Machine-learning estimates, not calculations

crystal; symmetry; system; method; remark; result
disilicon dinitride oxide (Si₂N₂O); Cmc2₁; Cl at the N position next to Al at the Si position; estimated HSE06; shallow levels aren't counted; transition level above valence band (-1/-3) 6.37 eV
baddeleyite-type hafnium(IV) oxide; -; W at the Hf position next to P at the O position; ML-estimated HSE06; shallow levels aren't counted; transition level above valence band (0/-1) 3.88 eV